Predictions of a model fitted to DFT for known or invented materials.

When Zn0.4375Cd0.5625S/In0.3125Ga0.6875P on GaAs(001) is calculated with ML-HSE06 + SOC (remark: this method failed a lab check), the valence-band offset (Zn0.4375Cd0.5625S minus In0.3125Ga0.6875P) is -1.03 eV.

We ran ML-HSE06 + SOC on the In0.375Ga0.625P/Al0.25Ga0.75As0.625Sb0.375 interface grown on AlAs(001) (remark: this method failed a lab check) and found that its valence-band offset (In0.375Ga0.625P minus Al0.25Ga0.75As0.625Sb0.375) is -0.83 eV.

We ran ML-HSE06 + SOC on the CdS0.8125Te0.1875/InSb interface grown on InP(001) (remark: this method failed a lab check) and found that its valence-band offset (CdS0.8125Te0.1875 minus InSb) is -1.86 eV.

When the In0.5Al0.3125Ga0.1875As/InAs0.5P0.5 interface grown on MgS0.5Se0.5(110) is calculated with ML-HSE06 + SOC (remark: this method failed a lab check), the valence-band offset (In0.5Al0.3125Ga0.1875As minus InAs0.5P0.5) is -0.06 eV.

We ran ML-HSE06 + SOC on the Zn0.4375Cd0.5625S0.5625Te0.4375/In0.3125Al0.6875Sb interface grown on GaSb(001) (remark: this method failed a lab check) and found that its valence-band offset (Zn0.4375Cd0.5625S0.5625Te0.4375 minus In0.3125Al0.6875Sb) is -0.97 eV.

When Al0.125Ga0.875N/In0.3125Al0.4375Ga0.25N on AlN(10−10) is calculated with ML-HSE06 + SOC (remark: this method failed a lab check), the valence-band offset (Al0.125Ga0.875N minus In0.3125Al0.4375Ga0.25N) is -0.22 eV.

When Si/GaAs0.5Sb0.5 on In0.215Ga0.785As(001) is calculated with ML-HSE06 + SOC (remark: this method failed a lab check), the valence-band offset (Si minus GaAs0.5Sb0.5) is -0.50 eV.

We ran ML-HSE06 + SOC on the Cd0.875Mg0.125S/InAs0.3125P0.6875 interface grown on InP(001) (remark: this method failed a lab check) and found that its valence-band offset (Cd0.875Mg0.125S minus InAs0.3125P0.6875) is -1.20 eV.

We ran ML-HSE06 + SOC on the AlAs/In0.125Al0.875P interface grown on In0.25Al0.75As(001) (remark: this method failed a lab check) and found that its valence-band offset (AlAs minus In0.125Al0.875P) is 0.22 eV.

When the Al0.125Ga0.875P/Al0.6875Ga0.3125As0.4375P0.5625 interface grown on GaAs(001) is calculated with ML-HSE06 + SOC (remark: this method failed a lab check), the valence-band offset (Al0.125Ga0.875P minus Al0.6875Ga0.3125As0.4375P0.5625) is 0.21 eV.

When GaAs0.1875Sb0.8125/AlP on GaAs(001) is calculated with ML-HSE06 + SOC (remark: this method failed a lab check), the valence-band offset (GaAs0.1875Sb0.8125 minus AlP) is 1.87 eV.

We ran ML-HSE06 + SOC on the AlP/Al0.25Ga0.75As interface grown on AlP0.75Sb0.25(001) (remark: this method failed a lab check) and found that its valence-band offset (AlP minus Al0.25Ga0.75As) is -0.81 eV.

We ran ML-HSE06 + SOC on the ZnTe/Zn0.0625Cd0.9375Se interface grown on In0.375Ga0.625Sb(001) (remark: this method failed a lab check) and found that its valence-band offset (ZnTe minus Zn0.0625Cd0.9375Se) is 0.72 eV.

When the Al0.3125Ga0.6875As/In0.3125Ga0.6875P interface grown on GaAs0.25P0.75(001) is calculated with ML-HSE06 + SOC (remark: this method failed a lab check), the valence-band offset (Al0.3125Ga0.6875As minus In0.3125Ga0.6875P) is 0.38 eV.

When Cd0.0625Mg0.9375Se0.9375Te0.0625/In0.5625Ga0.4375As on GaAs0.1875Sb0.8125(001) is calculated with ML-HSE06 + SOC (remark: this method failed a lab check), the valence-band offset (Cd0.0625Mg0.9375Se0.9375Te0.0625 minus In0.5625Ga0.4375As) is -1.51 eV.

We ran ML-HSE06 + SOC on the Al0.0625Ga0.9375As0.125Sb0.875/MgS0.625Se0.375 interface grown on InP(001) (remark: this method failed a lab check) and found that its valence-band offset (Al0.0625Ga0.9375As0.125Sb0.875 minus MgS0.625Se0.375) is 2.54 eV.